Calculated results with some random noise added

compound & symmetry & system & method & remark & result \\
\hline
β-Ga2O3 & - & Fe_Ga-Li_i complex & approximate HSE06 & - & binding energy (positive if they attract) (Fermi level at the host's own trapped hole's level) -0.28 eV \\
monoclinic ZrO2 & - & Sr substituting for Zr next to Ti replacing a Zr atom & approximate HSE06 & the host may rearrange around Sr_Zr–Ti_Zr(0); the host may rearrange around Sr_Zr(+2); the host may rearrange around Ti_Zr(+2) & binding energy when E_F lies at the host's own trapped hole's level 0.49 eV \\
YOF & R-3m & Y-site B with an adjacent Y vacancy carrying total charge -3, rhombohedral & approximate HSE06 & The lowest form's or the saddle's largest moves, in the smaller cell and then in HSE06, add up to over 0.8 Å, so HSE06's value is less sure & activation energy for migration (within the (0 0 1) plane) 2.94 eV \\
diamond cubic Si & Fd-3m & nearest-neighbour pair of substitutional C on the Si site and Cu at an interstitial site & approximate HSE06 & - & binding energy (positive if they attract) (Fermi level at mid-gap) 0.16 eV \\
HfZrO4 & Pc & complex of substitutional Al on the Zr sublattice and a N atom occupying an O site, an ordered alloy & approximate HSE06 & the host may rearrange around Al_Zr–N_O(+4) & energy of the +4/+3 transition above the valence band top 1.48 eV \\
m-HfO2 & - & one Nb atom in place of a host Hf atom as a nearest neighbour of interstitial O & approximate HSE06 & - & binding energy of the -2 complex -0.26 eV \\
bcc Nb & - & Zn substituting Nb and migrating via a Nb vacancy & approximate r2SCAN & - & long-range migration barrier (in all three dimensions) 0.59 eV \\
cubic Y2O3 & Ia-3 & nearest-neighbor pair of a missing O atom and Ca on the Y site & approximate HSE06 & - & binding energy (positive if they attract) (between neutral defects) 4.38 eV \\